Values estimated by a neural network for possibly hypothetical materials (not calculations).

ML-r²SCAN run on Sr2Pt2Fe4P5 (I4/mmm), (105) surface finished: surface energy = 0.95 J/m2
ML-r²SCAN run on Sn3Te4 (Pm-3m), (100) surface finished: surface energy = 0.17 J/m2
ML-r2SCAN+rVV10 run on Y6GaSe3S2 (C2/m), (100) face finished: surface energy = 0.85 J/m2
ML-r²SCAN run on Mn3CoGe4 (R3), (12-32) face finished: surface energy = 1.01 J/m2